Surrogate-model predictions

1. rhombohedral perovskite LaAlO3, pair made of an arsenic-on-aluminum substitution and a molybdenum-on-aluminum substitution: ML-HSE06 (remark: shallow levels aren't counted) transition level above valence band (+4/+3) 2.62 eV
2. HfZrO4 (Pc), pair made of a beryllium-on-hafnium substitution and a scandium-on-hafnium substitution, alloy with ordered site occupancy: ML-estimated HSE06 (remark: shallow levels aren't counted) transition level above valence band (+1/0) 0.85 eV
3. theta-Al2O3, pair made of a fluorine-on-oxygen substitution and chlorine in an interstitial position: ML-predicted HSE06 (remark: shallow levels aren't counted) transition level above valence band (0/-2) 6.48 eV
4. α-quartz SiO2 (P3221), Li on Si's site next to interstitial F: surrogate HSE06 (remark: shallow levels aren't counted) transition level above valence band (-2/-3) 4.84 eV
5. C (Fd-3m), pair made of palladium on a lattice site and fluorine in an interstitial position: surrogate HSE06 (remark: shallow levels aren't counted) transition level above valence band (-2/-3) 4.98 eV
6. bixbyite In2O3 (Ia-3), Ga on In's site next to Li on In's site: ML-predicted HSE06 (remark: shallow levels aren't counted) transition level above valence band (+1/0) 0.72 eV
7. 4H-SiC, pair made of a germanium-on-silicon substitution and manganese in an interstitial position: ML-predicted HSE06 (remark: shallow levels aren't counted) transition level above valence band (0/-1) 3.14 eV
8. beta-Si3N4, pair made of a magnesium-on-silicon substitution and a zinc-on-silicon substitution: ML-predicted HSE06 (remark: shallow levels aren't counted) transition level above valence band (+1/0) 0.07 eV
9. GaN, pair made of a fluorine-on-nitrogen substitution and lithium in an interstitial position: ML-HSE06 (remark: shallow levels aren't counted) transition level above valence band (+3/+1) 1.96 eV
10. monoclinic HfO2, pair made of a calcium-on-hafnium substitution and vanadium in an interstitial position: ML-predicted HSE06 (remark: shallow levels aren't counted) transition level above valence band (-1/-2) 4.55 eV
11. zinc-blende InP (F-43m), Ga on P's site next to Mo on In's site: estimated HSE06 (remark: shallow levels aren't counted) transition level above valence band (+3/+2) 0.08 eV
12. AlN, pair made of an arsenic-on-nitrogen substitution and chlorine in an interstitial position: surrogate HSE06 (remark: shallow levels aren't counted) transition level above valence band (+1/-1) 3.32 eV
13. 2H-MoS2, pair made of a magnesium-on-molybdenum substitution and a niobium-on-molybdenum substitution: ML-HSE06 (remark: shallow levels aren't counted) transition level above valence band (-3/-4) 1.37 eV
14. monoclinic ZrO2, pair made of fluorine in an interstitial position and nitrogen in an interstitial position: surrogate HSE06 (remark: shallow levels aren't counted) transition level above valence band (+1/0) 2.22 eV
15. zinc-blende BN, pair made of a gallium-on-boron substitution and a sodium-on-boron substitution: ML-HSE06 (remark: shallow levels aren't counted) transition level above valence band (0/-1) 1.72 eV
16. GaAs, pair made of a lithium-on-gallium substitution and a magnesium-on-gallium substitution: estimated HSE06 (remark: shallow levels aren't counted) transition level above valence band (0/-1) 0.1 eV
17. Ge, pair made of aluminum on a lattice site and zinc on a lattice site: ML-predicted HSE06 (remark: shallow levels aren't counted) transition level above valence band (-1/-2) 0.28 eV
18. InGaZnO4 (P2/m), pair made of a beryllium-on-indium substitution and a magnesium-on-gallium substitution, alloy with ordered site occupancy: ML-estimated HSE06 (remark: shallow levels aren't counted) transition level above valence band (+1/0) 0.35 eV
19. zinc-blende ZnS, pair made of a germanium-on-zinc substitution and a zinc vacancy defect: estimated HSE06 (remark: shallow levels aren't counted) transition level above valence band (+2/0) 0.25 eV
20. hexagonal La2O3 (P-3m1), Ni on La's site next to Sc on La's site: surrogate HSE06 (remark: shallow levels aren't counted) transition level above valence band (0/-1) 1.21 eV
21. monoclinic Ga2O3, pair made of a boron-on-gallium substitution and a titanium-on-gallium substitution: estimated HSE06 (remark: shallow levels aren't counted) transition level above valence band (+1/0) 3.54 eV
22. ZnO, pair made of a zinc antisite on the oxygen site and hydrogen in an interstitial position: ML-estimated HSE06 (remark: shallow levels aren't counted) transition level above valence band (+5/+3) 0.55 eV
23. CaF2 (Fm-3m), As on F's site next to S on F's site: ML-predicted HSE06 (remark: shallow levels aren't counted) transition level above valence band (+7/+5) 1.21 eV
24. Si, pair made of carbon in an interstitial position and chromium in an interstitial position: ML-predicted HSE06 (remark: shallow levels aren't counted) transition level above valence band (+1/0) 0.25 eV